Predictions of a model fitted to DFT for materials that may not exist (not first-principles results):

LuB2/InAlP2(001) stack / ML-r²SCAN / interface energy: 0.53 J/m²
B solute in hcp Co at 800 K / ML-r²SCAN / free energy of segregation to grain boundaries: -1.28 eV
ZnCa2AsP [No. 92], at 300 K / ML-r²SCAN+rVV10 / isotopically pure lattice thermal conductivity: 2.60 W/(m K)
Mo3Sb7 [Im-3m] / ML-r²SCAN (remark: without LO-TO splitting) / highest zone-center phonon frequency: 235 cm-1
V(110) in contact with SrMoO4(112) / ML-r²SCAN+rVV10 with HSE06 band edges / electron barrier: 0.73 eV
NpSc2O6 [No. 136], antisite Np on the O sublattice / ML-HSE06 (remark: further charges may be stable) / transition level above valence band (0/-1): 3.18 eV
Fe3Si3B4Mo5 [No. 193] / ML-PBEsol / bulk modulus: 274 GPa
LiB2TaO6 [No. 14] / ML-r²SCAN / static dielectric constant: 14.0